Machine-learning estimates, not calculations

Compound; Case; Theory; Result
baddeleyite-type HfO2; complex formed by Fe incorporated on the Hf sublattice and interstitial vanadium; ML-hybrid DFT (HSE06); association energy (E_F = E_v + E_g/2, positive = bound) 1.76 eV
4H-SiC; substitutional Ti on the Si sublattice beside Sr on the C site; estimated HSE06; binding energy of the -1 complex 1.18 eV